Rough figures, taken from calculations and perturbed at random

approximate HSE06 predicts that F on the C site in 4H-SiC has a (0/-1) level relative to the valence band maximum of 2.98 eV.